{"compound": "nickel(II) metavanadate", "space_group": "C2/m, no. 12", "method": "ML-HSE06, on the structure from r2SCAN+U", "electronic permittivity": 5.07}
{"compound": "NdGeCl3", "space_group": "Pnma, no. 62", "method": "ML-r2SCAN+U and HSE06", "electronic permittivity": 4.63}
{"compound": "La4Mg3Bi2Pd3O18", "space_group": "P-1, no. 2", "method": "ML-DFT (r2SCAN)", "electronic permittivity": 6.13}
{"compound": "Zn3ScN3", "space_group": "R-3m, no. 166", "method": "ML-hybrid DFT (HSE06)", "electronic permittivity": 7.09}
{"compound": "CsBiZnTe3", "space_group": "Cmcm", "method": "ML-HSE06, on the structure from r2SCAN+rVV10", "electronic permittivity in HSE06": 10.0}
{"compound": "CaLaFeWO6", "space_group": "P21", "method": "ML-hybrid DFT (HSE06)", "electronic permittivity": 5.14}
{"compound": "CaAl2SiS6", "space_group": "P2/m, no. 10", "method": "ML-DFT (r2SCAN)", "electronic permittivity by r2SCAN": 4.40}
{"compound": "NaPO2NH", "space_group": "R-3, no. 148", "method": "ML-r2SCANh", "electronic permittivity": 2.38}
{"compound": "Ba5Bi2O10", "space_group": "Cc", "method": "ML-hybrid DFT (HSE06)", "electronic permittivity": 3.85}
{"compound": "Mn6GePo4", "space_group": "P4/nmm, no. 129", "method": "ML-DFT (r2SCAN)", "electronic permittivity by r2SCAN": 10.5}
{"compound": "LuHf4Cu3O12", "space_group": "P-1, no. 2", "method": "ML-r2SCAN and HSE06", "electronic permittivity": 4.92}
{"compound": "bismuth antimonate", "space_group": "P1, no. 1", "method": "ML-DFT (r2SCAN)", "electronic permittivity": 4.86}
{"compound": "HoSn4O6F7", "space_group": "R-3m, no. 166", "method": "ML-hybrid DFT (HSE06)", "electronic permittivity": 2.90}
{"compound": "KNi2AlO6", "space_group": "P63/m, no. 176", "method": "ML-r2SCAN+U and HSE06", "electronic permittivity": 4.48}
{"compound": "Sr5Bi3F", "space_group": "I4/mcm", "method": "ML-r2SCAN and r2SCAN+rVV10", "electronic permittivity": 10.4}
{"compound": "TlZnGeB3O8", "space_group": "Pm, no. 6", "method": "ML-r2SCANh", "electronic permittivity": 2.89}